# Properties predicted by machine learning for materials that may not exist

crystal  symmetry  system  functional  ionization energy [eV]
rhombohedral NH$_{4}$KI$_{2}$(10$\bar{1}$1)  R3c, #161  -  ML-r²SCAN  5.69
tetragonal Zn$_{3}$FeS$_{4}$(102)  I$\bar{4}$2m, #121  -  ML-r²SCAN  5.33
monoclinic SrSn(AsO$_{4}$)$_{2}$(11$\bar{1}$)  C2/m, #12  -  ML-r²SCAN+rVV10  7.63
Y3AlVS7  P63  (10-10) surface  ML-r²SCAN+D4  4.86
monoclinic VOsSbTeSeO(010)  Pc, #7  -  ML-r²SCAN  4.74
Sr3Ca2O5  P63/mmc  (10-10) surface  ML-r²SCAN  3.56
monoclinic Na$_{2}$LaBiTe$_{4}$(111)  P2/m, #10  -  ML-r²SCAN+rVV10  5.03
orthorhombic Zn$_{2}$InPS$_{2}$(100)  Cmc2$_{1}$, #36  -  ML-r²SCAN+rVV10  6.00